Machine-learning estimates, not calculations

[ML-predicted r2SCAN] SiGe [F-43m], interstitial Mg in the 0 charge state, ordered zinc-blende: migration barrier = 1.35 eV
[ML-HSE06] α-quartz SiO2, Ca on Si's site next to P on Si's site: energy gain upon Ca_Si(-2) + P_Si(-1) → Ca_Si–P_Si(-3) = -0.26 eV
[ML-DFT-HSE06] zinc-blende InP [F-43m], Nb on In's site next to interstitial vanadium (V, which isn't a vacancy): complex binding energy (positive if bound) for neutral defects = 0.81 eV
[ML-HSE06] CaF2 [Fm-3m], C at a site normally held by Ca with Na substituting for Ca as its nearest neighbour (remark: shallow levels aren't counted): transition level above valence band (+3/+2) = 0.39 eV
[surrogate HSE06] TiO2 [I41/amd], interstitial Re diffusion, anatase, charge +3: kinetic barrier to long-range diffusion = 1.78 eV
[surrogate HSE06] wurtzite GaN, Ga on N's site next to interstitial Be: fixed-charge binding energy for Ga_N(+2) + Be_i(+2) → Ga_N–Be_i(+4) = -1.16 eV
[ML-predicted HSE06] corundum (Al2O3), Fe_Al-Ti_Al complex (remark: shallow levels aren't counted): ε(-2/-3) referenced to the valence band edge = 7.8 eV
[surrogate HSE06] ceria (CeO2) [Fm-3m], K_Ce substitution beside an In atom occupying a Ce site: binding energy (positive if they attract) (between neutral defects) = 1.15 eV
[estimated HSE06] rutile SnO2, nearest-neighbour configuration of an empty O lattice site and an interstitial Cl atom: binding energy for all-neutral constituents = 1.16 eV
[estimated HSE06] HfZrO4 [Pc], complex of magnesium in place of one hafnium atom and a F_i interstitial, an ordered alloy: binding energy of the pair in charge state -3 = 0.08 eV
[ML-HSE06] cubic Y2O3 [Ia-3], Lu_Y-Fe_i pair (remark: shallow levels aren't counted): ε(0/-1) − E_V = 5.43 eV
[ML-estimated HSE06] rutile GeO2 [P42/mnm], Cr_i interstitial beside an aluminum atom occupying a germanium site: binding energy associated with Al_Ge(-1) + Cr_i(+2) → Al_Ge–Cr_i(+1) = 1.15 eV